Estimates for ideal, clean interfaces

- orthorhombic Y₄C₅(010)/rhombohedral LiPb(101̄1) interface: surrogate r2SCAN+rVV10 work of separation (WoS) 1.48 J m⁻²
- cuprite Cu₂O(110)/cubic BeSe(110) interface: surrogate r2SCAN+rVV10 work of separation (WoS) 0.8 J m⁻²
- hexagonal BaNiO₃(101̄0)/cubic GaN(111)A interface: surrogate r2SCAN+rVV10 work of separation (WoS) 1.38 J m⁻²
- P6/mmm AlB2(10-12) on Fm-3m KBr(100): surrogate r2SCAN+rVV10 (remark: this method failed a lab check: work of separation) work of separation (WoS) 0.4 J m⁻²
- I41md NbAs(001) on Pnma TiB(210): surrogate r2SCAN+rVV10 work of separation (WoS) 4.31 J m⁻²
- CrB-type TaB(111)/tetragonal Ti₂N(111) interface: surrogate r2SCAN+rVV10 work of separation (WoS) 4.52 J m⁻²
- interface between CuAu(101) and diamond-type C(111): surrogate r2SCAN+rVV10 (remark: this method failed its lab check) interfacial cleavage energy 1.17 J m⁻²
- hexagonal AlB₂(101̄2)/orthorhombic InGaN₂(100) [wurtzite (11-20)] interface: surrogate r2SCAN+rVV10 (remark: this method failed a lab check: work of separation) work of separation (WoS) 1.93 J m⁻²
- body-centered cubic Ta(100)/tetragonal NbAs(103) interface: surrogate r2SCAN+rVV10 work of separation (WoS) 3.63 J m⁻²
- B2 NdHg(110)/tetragonal NbRu(111) interface: surrogate r2SCAN+rVV10 work of separation (WoS) 3.25 J m⁻²
- tetragonal Mo₂N(101)/columbite-type MgNb₂O₆(100) interface: surrogate r2SCAN+rVV10 (remark: this method failed a lab check: work of separation) work of separation (WoS) 1.99 J m⁻²
- hexagonal TiSe(101̄0)/orthorhombic Ni₃B(001) interface: surrogate r2SCAN+rVV10 work of separation (WoS) 2.78 J m⁻²
- body-centered cubic V(110)/β-TeO₃(011̄2) interface: surrogate r2SCAN+rVV10 (remark: this method failed a lab check: work of separation) work of separation (WoS) 8.98 J m⁻²
- cubic LaTe(100)/hexagonal TaSi₂(101̄0) interface: surrogate r2SCAN+rVV10 work of separation (WoS) 1.82 J m⁻²
- antiferroelectric PbZrO₃(001)/tetragonal ThOSe(001) interface: surrogate r2SCAN+rVV10 work of separation (WoS) 0.77 J m⁻²
- B35 CoSn(0001)/hcp Er(0001) interface: surrogate r2SCAN+rVV10 work of separation (WoS) 3.71 J m⁻²